# Values estimated by a neural network

When Zn2B4W7O28 (P31m) (at 300 K) is calculated with ML-r²SCAN+U, the 100 × κC/(κP + κC) is 13.

When monoclinic ZnGaTaO5 (#15) (at 300 K) is calculated with ML-r²SCAN, the 100 × κC/(κP + κC) is 10.

We ran ML-r²SCAN+U on hexagonal K6CoO4 (#186) (at 300 K) and found that its 100 × κC/(κP + κC) is 25.

We ran ML-r²SCAN on tetragonal LiPrHf3S3O5 (#141) (at 300 K) and found that its 100 × κC/(κP + κC) is 7.

When trigonal Sr3TeS2 (#164) (at 300 K) is calculated with ML-r²SCAN+rVV10, the 100 × κC/(κP + κC) is 2.

When monoclinic Bi2O2(SeO4) (#15) (at 300 K) is calculated with ML-r²SCAN, the 100 × κC/(κP + κC) is 29.

We ran ML-r²SCAN on orthorhombic Ca3FeN3 (#63) (at 300 K) and found that its 100 × κC/(κP + κC) is 5.

We ran ML-r²SCAN on hexagonal YHO (#182) (at 300 K) and found that its 100 × κC/(κP + κC) is 1.

When K3Li3Fe2O6 (Cm) (at 300 K) is calculated with ML-r²SCAN+U, the 100 × κC/(κP + κC) is 31.

We ran ML-r²SCAN+rVV10 on monoclinic YScTe3 (#15) (at 300 K) and found that its 100 × κC/(κP + κC) is 6.

When orthorhombic Mg4Te3S (#25) (at 300 K) is calculated with ML-r²SCAN+rVV10, the 100 × κC/(κP + κC) is 1.

We ran ML-r²SCAN on rhombohedral Lu8MgZnO14 (#155) (at 300 K) and found that its 100 × κC/(κP + κC) is 9.

We ran ML-r²SCAN+rVV10 on orthorhombic MgLa2Te4 (#62) (at 300 K) and found that its 100 × κC/(κP + κC) is 10.

When cubic NaH (#221) (at 300 K) is calculated with ML-r²SCAN, the 100 × κC/(κP + κC) is 3.

We ran ML-r²SCAN on InGa3N4 (P-43m) (at 300 K) and found that its 100 × κC/(κP + κC) is 0.

We ran ML-r²SCAN+rVV10 on β-AsCrO4 (at 300 K) and found that its 100 × κC/(κP + κC) is 2.

When orthorhombic Pb2IrGaO5 (#62) (at 300 K) is calculated with ML-r²SCAN+U, the 100 × κC/(κP + κC) is 24.

When Nd8MnGa7O24 (P-1) (at 300 K) is calculated with ML-r²SCAN+U, the 100 × κC/(κP + κC) is 14.

We ran ML-r²SCAN on orthorhombic Li2YSbS4 (#74) (at 300 K) and found that its 100 × κC/(κP + κC) is 29.

We ran ML-r²SCAN on Y2InSbS7 (Imma) (at 300 K) and found that its 100 × κC/(κP + κC) is 13.

We ran ML-r²SCAN on hexagonal BaNb4O11 (#182) (at 300 K) and found that its 100 × κC/(κP + κC) is 50.

We ran ML-r²SCAN on Ba2SrNi2ZnO6 (P-1) (at 300 K) and found that its 100 × κC/(κP + κC) is 19.

When monoclinic KYSiS4 (#4) (at 300 K) is calculated with ML-r²SCAN+rVV10, the 100 × κC/(κP + κC) is 14.

We ran ML-r²SCAN on tetragonal La2InTaO7 (#139) (at 300 K) and found that its 100 × κC/(κP + κC) is 17.

When SrLaF5 (C2/c) (at 300 K) is calculated with ML-r²SCAN, the 100 × κC/(κP + κC) is 27.

When monoclinic Cu2CoSiO5 (#12) (at 300 K) is calculated with ML-r²SCAN+U, the 100 × κC/(κP + κC) is 14.

When KZn2(BO3)F2 (R32) (at 300 K) is calculated with ML-r²SCAN, the 100 × κC/(κP + κC) is 21.

We ran ML-r²SCAN+U on orthorhombic Na2Mn2Cr6Si4Ag11O34 (#62) (at 300 K) and found that its 100 × κC/(κP + κC) is 30.

We ran ML-r²SCAN+rVV10 on monoclinic Er2TiS5 (#11) (at 300 K) and found that its 100 × κC/(κP + κC) is 8.

We ran ML-r²SCAN on monoclinic SrSiN2 (#14) (at 300 K) and found that its 100 × κC/(κP + κC) is 9.

We ran ML-r²SCAN on CGe (P2/m) (at 300 K) and found that its 100 × κC/(κP + κC) is 0.

When tetragonal Ca3Te2WO12 (#118) (at 300 K) is calculated with ML-r²SCAN+rVV10, the 100 × κC/(κP + κC) is 27.